ML estimates for known or invented materials (not calculations).

When KGdW (P-1) is calculated with ML-r2SCAN and HSE06, the static k value is 11.7. When strontium metaphosphate (P63/mcm) is calculated with ML-r2SCAN, the static k value is 7.2. When Ti2PoS6 (Pnma) is calculated with ML-r2SCANh, the static k value is 71. We ran ML-r2SCAN on ordered Ba0.2Sr0.8S (C2/m) and found that its static k value is 11.3. We ran ML-r2SCAN+U and HSE06 on W3Ag2MnBa3O14 (Pcca) and found that its static k value is 18.2. When Gd2ScAlO6 (P21/c) is calculated with ML-HSE06, the static k value is 21.2. When RbSi3BO8 (C2) is calculated with ML-r2SCAN, the static k value is 5.68. When GeS3 (P-421m) is calculated with ML-r2SCAN, the static k value is 6.7. When CuH10Ga10P2O2Cl (C2) is calculated with ML-r2SCAN and r2SCAN+rVV10, the static k value is 8.2. When Cs3AcBi2O6 (P-3m1) is calculated with ML-r2SCAN and r2SCAN+rVV10, the static k value is 10.0. When Li2ZnSnO4 (Pmn21) is calculated with ML-r2SCAN+U and HSE06, the static k value is 7.1. When Al3NaKFr3F14 (R-3m) is calculated with ML-r2SCAN and HSE06, the static k value is 6.7. We ran ML-r2SCAN+U and HSE06 on CoSrLiCl6 (P21/c) and found that its static k value is 8.4. We ran ML-r2SCAN on LaLiO2 (R-3m) and found that its static k value is 19.7. When CoPoHS2O2 (P-1) is calculated with ML-r2SCAN+U and HSE06, the static k value is 15.2. We ran ML-r2SCAN and r2SCAN+rVV10 on BiLi2FrTe2As (R-3) and found that its static k value is 13.2.